Machine-learning estimates, not calculations

zinc-blende GaAs, nearest-neighbor pair of a Ni interstitial and Te substituting for As; ML-HSE06; binding energy at E_F = the conduction band's bottom 0.05 eV
alpha-Al2O3, Re occupying one Al site and Si substituting for Al side by side; surrogate HSE06 (remark: shallow levels aren't counted); 0/-1 level relative to the VBM 6.5 eV
wurtzite GaN (P63mc), nearest-neighbor pair of lithium in place of one gallium atom and a silver atom occupying a gallium site; ML-HSE06 (remark: shallow levels aren't counted); 0/-1 level relative to the VBM 1.01 eV
β-Si3N4, As_Si-Mn_Si pair; ML-HSE06; binding energy (positive if they attract) (As_Si(-1) + Mn_Si(-2) → As_Si–Mn_Si(-3)) -0.57 eV
β-Ga2O3, first-neighbour pair formed by Ga at an interstitial site and Sn substituting for Ga; ML-estimated HSE06 (remark: shallow levels aren't counted); +2/0 ionization level above the VBM 4.18 eV
WSe2 (P63/mmc), vanadium migration by the interstitial mechanism, bulk 2H, charge +2; ML-r²SCAN; migration barrier 1.33 eV
InGaZnO4 (P2/m), first-neighbour pair formed by the Be-on-In substitution and an extra Mn atom between lattice sites, an ordered alloy; ML-predicted HSE06; pair binding energy at total charge +2 2.65 eV
zinc-blende ZnTe, nearest-neighbor pair of Si in place of one Zn atom and As replacing a Zn atom; ML-HSE06 (remark: shallow levels aren't counted); transition level for +1/-1 relative to the VBM 1.52 eV
ZrSiO4 (I41/amd), first-neighbour pair formed by the Mo-on-Zr substitution and P at a site normally held by Si; ML-predicted HSE06 (remark: shallow levels aren't counted); thermodynamic charge transition level (0/-2) from the valence band 5.68 eV
bromellite (BeO), substitutional Li on the Be sublattice paired with a Na atom occupying a Be site; ML-estimated HSE06 (remark: shallow levels aren't counted); position of the -1/-2 level above the VBM 2.18 eV
monoclinic ZrO2, Mn_i defect paired with a single Mn atom replacing Zr at nearest-neighbour distance; ML-estimated HSE06 (remark: shallow levels aren't counted); transition level above valence band (-2/-3) 4.97 eV
HfZrO4 (Pc), C substituting for O and Re on the Zr sublattice side by side, an ordered alloy; surrogate HSE06; binding energy of the +8 complex -1.16 eV
InP (F-43m), +2 state of Cr interstitial, zinc-blende; ML-predicted r2SCAN; migration barrier 0.97 eV
cuprite Cu2O, Ge_Cu-Ni_i complex; surrogate HSE06 (remark: shallow levels aren't counted); +2/+1 ionization level above the VBM 0.14 eV
rhombohedral YOF, diffusing Na interstitials, q = +1; ML-estimated r2SCAN; migration barrier 1.89 eV
monoclinic HfO2, Mg substituting for Hf as a nearest neighbour of a single B atom replacing Hf; ML-predicted HSE06 (remark: shallow levels aren't counted); CBM-referenced depth of ε(-3/-4) 0.05 eV
α-quartz SiO2 (P3221), Sc-on-Si substitution immediately neighbouring P at a site normally held by O; surrogate HSE06 (remark: shallow levels aren't counted); 0/-1 ionization level above the VBM 4.29 eV
B4 ZnO, first-neighbour pair formed by substitutional Sc on the Zn site and substitutional Si on the Zn site; ML-HSE06; binding energy with the Fermi level at mid-gap -0.92 eV
rock-salt MgO, Sn_Mg-Cl_i complex; ML-predicted HSE06 (remark: shallow levels aren't counted); ε(+2/+1) referenced to the valence band edge 3.14 eV
SiC (P63mc), Cr migration by the interstitial mechanism, 4H, charge +3; ML-r2SCAN; kinetic barrier to long-range diffusion 3.08 eV
rutile GeO2, interstitial Li with one Cl atom in place of a host O atom as its nearest neighbour; ML-HSE06; binding energy of the pair in charge state +2 -0.23 eV
rutile TiO2, interstitial H next to interstitial Ni; ML-predicted HSE06; complex binding energy for total charge 0 0.09 eV
2H-MoS2 (P63/mmc), Na interstitial with the V_Mo defect as its nearest neighbour; ML-estimated HSE06 (remark: shallow levels aren't counted); ε(-1/-2) above the valence band maximum 0.86 eV
diamond-cubic Ge, S_Ge substitutional defect paired with Te substituting for Ge at nearest-neighbour distance; estimated HSE06; binding energy with the Fermi level at mid-gap 1.39 eV
bixbyite Y2O3, Ge_Y-Mn_i complex; ML-predicted HSE06; binding energy (positive if they attract) (Fermi level at the conduction band's bottom) 0.71 eV
bixbyite In2O3 (Ia-3), substitutional Ga on the In site directly beside Lu at a site normally held by In; estimated HSE06; charge-neutral pair binding energy 0.02 eV
h-BN (P63/mmc), Mn_B substitution paired with an O atom at an interstitial site; ML-predicted HSE06; association energy for Mn_B(-1) + O_i(0) → Mn_B–O_i(-1) 2.4 eV
LaAlO3, diffusing N interstitials in charge state -1, rhombohedral; ML-HSE06; migration energy 1.4 eV
rutile SnO2, substitutional In on the Sn site immediately neighbouring the Be_i defect; ML-HSE06; stabilization energy of the pair in In_Sn(-1) + Be_i(+2) → In_Sn–Be_i(+1) 1.2 eV
zinc-blende GaP, interstitial Li beside a Ta_Ga substitution; surrogate HSE06 (remark: shallow levels aren't counted); thermodynamic charge transition level (+1/0) from the valence band 1.83 eV
YF3, vacancy-assisted S on F sites (with V_F) in charge state +2, orthorhombic; estimated HSE06; migration energy 1.21 eV
Si (Fd-3m), Y_Si + V_Si complex in the +3 charge state, diamond-cubic; ML-estimated HSE06; long-range migration barrier 2.41 eV